Estimates, from a fitted model

We take the ML-estimated energy gap of NiHN$_{0.97}$O$_{0.03}$ to be 1.9 eV.
% Cd$_{2}$Gd$_{2}$Ge$_{4}$CS$_{16}$: ML-estimated atomic volume Ω = 23.9 Å^3
In what follows, the ML-estimated hardness of Nb$_{0.86}$Ir$_{0.14}$ is taken as 5.5 GPa.
Meanwhile, the ML-estimated Young's modulus of Sc$_{5}$Se$_{6}$ is 108 GPa.
> what's the room-temperature ML-estimated thermal conductivity of Sc$_{0.03}$Al$_{0.97}$N?
28.2 W/(m K)
A: GdSbO$_{4}$ has an ML-estimated highest zone-centre phonon frequency of 770 cm-1.
Keep in mind that the ML-estimated melting temperature T_m of Na$_{3}$AlCu$_{2}$F$_{10}$ is 954 K.
Meanwhile, the ML-estimated lattice constant c of Ga2P (I41/amd) is 13.21 ångströms.